Estimated by a model fitted to DFT

| crystal | method | work per unit area to separate the interface into two free surfaces [J/m²] |
|---|---|---|
| Pm-3m BaSnO₃(100)/C2/m BiSe₂(100) junction | ML-predicted r²SCAN+rVV10 | 1.05 |
| Pm-3m ScF3(110) on I4mm BaSrTi2O6(100) [perovskite (110)] | ML-predicted r²SCAN+rVV10 | 2.15 |